hexagonal Re3FeIr2 (space group P-6m2), (10-10) surface by an ML model of the study of adsorption in HSE06 (starting from r²SCAN's structures) -> O adsorption energy (HSE06) -0.94 eV